Surrogate-model predictions

Q: What does ML-predicted r2SCAN+rVV10 give for Pnma SrHfO$_3$(001) covered by Cmcm CaAg(001) (remark: this method failed a lab check: work of separation)?
A: The work of separation is 1.39 J/m².

Q: What does ML-predicted r2SCAN+rVV10 give for Fm-3m ZrB12(100) on Pm-3m YbIn(100)?
A: The work of separation is 2.95 J/m².

Task: estimate the ML-predicted r2SCAN+rVV10 result for I$\bar{4}$2d AgGaS$_2$(101) covered by Fd$\bar{3}$m Ge(110).
Answer: work of separation 1.07 J/m²

Task: estimate the ML-predicted r2SCAN+rVV10 result for P4mm BaTiO$_3$(100) covered by Fd$\bar{3}$m Pd$_{13}$Te$_3$(100) (remark: this method failed a lab check: work of separation).
Answer: work of separation 1.33 J/m²

Q: What does ML-predicted r2SCAN+rVV10 give for R$\bar{3}$m PdCoO$_2$(01$\bar{1}$5) covered by P4/mmm NbIr(101)?
A: The work of separation is 3.59 J/m².

Task: estimate the ML-predicted r2SCAN+rVV10 result for I41/amd Mo2N(001) on Cmce Ba2PdF6(100) (remark: this method failed a lab check: work of separation).
Answer: work of separation 1.43 J/m²

Q: What does ML-predicted r2SCAN+rVV10 give for Pm$\bar{3}$m ZrRu(110) covered by Fm$\bar{3}$m NiSi$_2$(111)?
A: The work of separation is 3.78 J/m².

Task: estimate the ML-predicted r2SCAN+rVV10 result for Pm-3m YPt3(100) on I4/mmm MoSi2(001).
Answer: work of separation 4.66 J/m²